Properties predicted by machine learning for materials that may not exist.

[ML-r2SCAN] glassy iron-zirconium-cobalt (74 at.% Fe, 18 at.% Zr and 8 at.% Co) (remark: a learned potential made the glass; the modulus is about 15% above a fully relaxed glass's): Young's modulus (Y) = 125 GPa
[ML-r2SCAN+rVV10] Zn-doped TiO2 glass (24 cation % Zn) (remark: a learned potential made the glass): Young's modulus (Y) = 117 GPa
[ML-r2SCAN+rVV10] amorphous Si83Al10La7 oxynitride with 18% N (remark: a learned potential made the glass): Young's modulus (Y) = 95 GPa
[ML-r2SCAN+rVV10] Al-Li-Si-O glass (cation ratio Al:Li:Si = 63:22:15) (remark: a learned potential made the glass): Young's modulus (Y) = 115 GPa
[ML-r2SCAN+rVV10] Si31.6Mg3.7B1.5O51.9N11.4 glass (remark: a learned potential made the glass): Young's modulus (Y) = 93 GPa
[ML-r2SCAN+rVV10] IGZO glass (Zn:Ga:In = 70:25:5) (remark: a learned potential made the glass): Young's modulus (Y) = 93 GPa
[ML-r2SCAN+rVV10] Nb-doped Y2O3 glass (13 cation % Nb) (remark: a learned potential made the glass): Young's modulus (Y) = 113 GPa
[ML-r2SCAN+rVV10] La11.5Ge11.9Hf11.2Si2.6O50.8N11.9 glass (remark: a learned potential made the glass): Young's modulus (Y) = 98 GPa
[ML-r2SCAN+rVV10] Hf20.3Al19.5O40.9N19.3 glass (remark: a learned potential made the glass): Young's modulus (Y) = 167 GPa
[ML-r2SCAN+rVV10] Sn-Mg-Zn-Hf-O glass (cation ratio Sn:Mg:Zn:Hf = 54:22:20:4) (remark: a learned potential made the glass): Young's modulus (Y) = 126 GPa
[ML-r2SCAN+rVV10] amorphous Si69Ca24Zn7 oxynitride with 35% N (remark: a learned potential made the glass): Young's modulus (Y) = 107 GPa
[ML-r2SCAN] glassy nickel-zirconium-cobalt (73 at.% Ni, 19 at.% Zr and 8 at.% Co) (remark: a learned potential made the glass; the modulus is about 15% above a fully relaxed glass's): Young's modulus (Y) = 122 GPa
[ML-r2SCAN+rVV10] amorphous As30Sb10S60 (remark: a learned potential made the glass): Young's modulus (Y) = 15.6 GPa
[ML-r2SCAN+rVV10] Al-Ti-Hf-O glass (cation ratio Al:Ti:Hf = 48:34:18) (remark: a learned potential made the glass): Young's modulus (Y) = 145 GPa
[ML-r2SCAN] iron-zirconium-cobalt-selenium glass (74 at.% Fe, 10 at.% Zr, 6 at.% Co and 10 at.% Se) (remark: a learned potential made the glass; the modulus is about 15% above a fully relaxed glass's): Young's modulus (Y) = 117 GPa
[ML-r2SCAN+rVV10] hafnium-arsenic-sulfur glass (44 at.% Hf, 34 at.% As and 22 at.% S) (remark: a learned potential made the glass): Young's modulus (Y) = 91 GPa